Within ML-r2SCAN+rVV10, PaAsSe4 [C2/m, monoclinic] is found to have an effective mass of holes of 0.7 mₑ.
Within ML-r2SCAN meta-GGA, K3HF2 [Immm, orthorhombic] is found to have an effective mass of holes of 3.0 mₑ.
Within ML-r2SCAN meta-GGA, Sr2O(SO4) [C2/m] is found to have an effective mass of holes of 2.6 mₑ.
Within ML-r2SCAN meta-GGA, CsNa2Li3Hf6N10 [P2_1/m, monoclinic] is found to have an effective mass of holes of 1.2 mₑ.
lithium aluminium sulfate (LiAl(SO4)2) [C2/m, monoclinic] was studied in ML-r2SCAN meta-GGA, where its effective mass of holes equals 2.5 mₑ.
C10H8BaO11Zn [P2/c, monoclinic] was studied in ML-r2SCAN+rVV10, where its effective mass of holes equals 6 mₑ.
ZnN4H8Te [P2_1, monoclinic] was studied in ML-r2SCAN+rVV10, where its effective mass of holes equals 2.9 mₑ.
BeSnAs2 [P2_12_12, orthorhombic] was studied in ML-r2SCAN meta-GGA, where its effective mass of holes equals 0.3 mₑ.
Ta2Nb3Ag5F30 [P2_13, cubic] was studied in ML-r2SCAN meta-GGA, where its effective mass of holes equals 31 mₑ.
Within ML-r2SCAN+rVV10, TlLiTcCl6 [P-31c, trigonal] is found to have an effective mass of holes of 2.3 mₑ.
FeGa3Sb2(PO4)6 [P1, triclinic] was studied in ML-r2SCAN+U, where its effective mass of holes equals 15 mₑ.
Within ML-r2SCAN meta-GGA, CsAc2PaP2O11 [P-1, triclinic] is found to have an effective mass of holes of 7 mₑ.
Rb2Ga2Bi2Se11 [P2_1, monoclinic] was studied in ML-r2SCAN+rVV10, where its effective mass of holes equals 2.5 mₑ.
Within ML-r2SCAN+rVV10, Fr2CsP3Cl18 [P1] is found to have an effective mass of holes of 7 mₑ.
Cs2RaBeF6 [P21/c] was studied in ML-r2SCAN meta-GGA, where its effective mass of holes equals 13 mₑ.
Eu2Cr3O12 [C2/c, monoclinic] was studied in ML-r2SCAN meta-GGA, where its effective mass of holes equals 18 mₑ.